Values estimated by a neural network for real and hypothetical materials:

[ML-r2SCAN+rVV10 and r2SCAN] LaInTeO [P-6m2]: sum of IR intensities = 3126 km/mol
[ML-r²SCAN] MgCd3O4 [P-43m]: sum of IR intensities = 4158 km/mol